Estimated by a model fitted to DFT

1. zirconium oxide (P2₁/c), interstitial N diffusion, monoclinic, q=-1: estimated DFT (r2SCAN) migration barrier 1.95 eV
2. 2H-tungsten(IV) sulfide, Mo_{W}–Fᵢ: surrogate hybrid DFT (HSE06) E_bind for Mo_{W}⁰ + Fᵢ¹⁻ → (Mo_{W}-Fᵢ)¹⁻ (positive = bound) -0.07 eV
3. wurtzite ZnO (P63mc), C on O's site next to a vacancy of O: ML-estimated hybrid DFT (HSE06) E_bind for C_{O}²⁺ + Va_{O}²⁺ → (C_{O}-Va_{O})⁴⁺ (positive = bound) -1.16 eV
4. α-quartz germanium oxide, Coᵢ–Hᵢ: surrogate hybrid DFT (HSE06) E_bind for Fermi energy at the conduction band edge (positive = bound) 1.06 eV
5. carbon (Fd3̄m), Cuᵢ–Nᵢ: ML-hybrid DFT (HSE06) E_bind for Fermi energy at the conduction band edge (positive = bound) 1.44 eV
6. A-type lanthanum(III) oxide, Ti_{La}–Cᵢ: ML-hybrid DFT (HSE06) E_bind for Ti_{La}¹⁻ + Cᵢ²⁻ → (Ti_{La}-Cᵢ)³⁻ (positive = bound) 0.77 eV
7. 4H-carborundum, Sb_{Si}–Clᵢ: surrogate hybrid DFT (HSE06) E_bind for Fermi energy at mid-gap (positive = bound) -0.56 eV
8. tantalum(III) nitride (P6̄m2), migration of the Ca_{Ta}–Va_{Ta} pair, WC-type: ML-DFT (r2SCAN) migration barrier 3.83 eV
9. magnesium monoxide (Fm3̄m), interstitial Ag diffusion, rock-salt, q=+2: estimated hybrid DFT (HSE06) migration barrier 0.96 eV
10. ordered Hf₀.₅Zr₀.₅O₂ (Pc), Ba_{Zr}–Ge_{Hf}, atomically ordered alloy: surrogate hybrid DFT (HSE06) (remark: shallow levels aren't counted) transition level ε(1+/0) measured from the VBM 0.74 eV
11. diamond cubic Si (Fd-3m), P on Si's site next to interstitial Mn: surrogate hybrid DFT (HSE06) E_bind for Fermi energy at the conduction band edge (positive = bound) 0.38 eV
12. scandium(III) oxide (Ia3̄), interstitial B diffusion, bixbyite, q=-1: ML-predicted DFT (r2SCAN) migration barrier 1.88 eV
13. ZnSe (F-43m), Cu migration by the vacancy mechanism, zinc-blende, on Zn's site, paired with a vacancy of Zn, charge -1: ML-predicted hybrid DFT (HSE06) migration barrier 1.49 eV
14. ferroelectric orthorhombic hafnium dioxide, Be_{Hf}–Cᵢ: ML-hybrid DFT (HSE06) E_bind for Be_{Hf}²⁻ + Cᵢ⁰ → (Be_{Hf}-Cᵢ)²⁻ (positive = bound) 1.58 eV
15. alpha-aluminium oxide (R3̄c), La_{Al}–Ta_{Al}: estimated hybrid DFT (HSE06) E_bind for La_{Al}⁰ + Ta_{Al}³⁻ → (La_{Al}-Ta_{Al})³⁻ (positive = bound) 0.78 eV
16. wurtzite GaN (P63mc), Be on Ga's site next to Y on Ga's site: ML-hybrid DFT (HSE06) E_bind for Be_{Ga}⁰ + Y_{Ga}⁰ → (Be_{Ga}-Y_{Ga})⁰ (positive = bound) 0.36 eV
17. diamond-cubic germanium, Fe_{Ge}–In_{Ge}: ML-hybrid DFT (HSE06) E_bind for Fermi energy at the valence band edge (positive = bound) 0.2 eV
18. wurtzite AlN (P63mc), Cd on Al's site next to interstitial K: estimated hybrid DFT (HSE06) E_bind for Fermi energy at the valence band edge (positive = bound) 0.1 eV
19. zinc-blende indium monophosphide, Ba_{In}–P_{In}: ML-estimated hybrid DFT (HSE06) E_bind for neutral pair from neutral constituents (positive = bound) 1.64 eV
20. β-gallia, Mo_{Ga}–Ta_{Ga}: estimated hybrid DFT (HSE06) (remark: shallow levels aren't counted) transition level ε(4+/3+) measured down from the CBM 2.82 eV
21. zinc-blende GaAs (F-43m), interstitial As next to interstitial F: ML-predicted hybrid DFT (HSE06) E_bind for neutral pair from neutral constituents (positive = bound) 1.44 eV
22. zinc-blende ZnS, O_{S}–Feᵢ: surrogate hybrid DFT (HSE06) (remark: shallow levels aren't counted) transition level ε(2+/1+) measured from the VBM 0.91 eV
23. bixbyite indium sesquioxide, Sb_{In}–Va_{In}: ML-hybrid DFT (HSE06) E_bind for Fermi energy at mid-gap (positive = bound) 0.77 eV
24. hafnium(IV) silicate (I4₁/amd), Na_{Hf}–Si_{Hf}: surrogate hybrid DFT (HSE06) E_bind for Fermi energy at the conduction band edge (positive = bound) -1.56 eV
25. wurtzite beryllium monoxide (P6₃mc), Hf_{Be}–Va_{O}: estimated hybrid DFT (HSE06) (remark: shallow levels aren't counted) transition level ε(3-/4-) measured from the VBM 9.46 eV
26. alpha-quartz silicon(IV) oxide, As_{Si}–Re_{Si}: estimated hybrid DFT (HSE06) (remark: shallow levels aren't counted) transition level ε(1-/2-) measured from the VBM 7.08 eV
27. gallium(III) antimonide (F4̄3m), interstitial P diffusion, zinc-blende, q=+1: surrogate hybrid DFT (HSE06) migration barrier 0.67 eV
28. boron monoarsenide (F4̄3m), interstitial Ni diffusion, zinc-blende, q=+2: estimated hybrid DFT (HSE06) migration barrier 1.68 eV